Estimates, from a fitted model

For each compound: ML-estimated elastic constant c12 [gigapascals]; ML-estimated thermal conductivity k [W/(m K)]
As₂Ca₂O₇: 55, 3.9
Ni₅Si₃: 151, 21
Hf₀.₇₉Y₀.₂₁O₁.₉₀₉: 113, 2.2
Pb(WO4)2: 58, 2.4
Cr₃Na₂O₇: 64, 4.1
Ti₀.₄Ni₁.₆: 146, 27
Mn₀.₃Co₀.₇: 147, 51
MgAs3: 28.7, 2.6